Surrogate-model predictions

tetragonal NbPd3(001) on top of trigonal SrMg2As2(0001) / surrogate r2SCAN+rVV10 (remark: this method failed a lab check: work of separation) / work of separation 2 J/m²